Calculated results with some random noise added

Interstitial P diffusion in BeO (P63mc) (wurtzite, -1 charge state) was studied in approximate r2SCAN, where its migration barrier (in all three dimensions) equals 0.6 eV.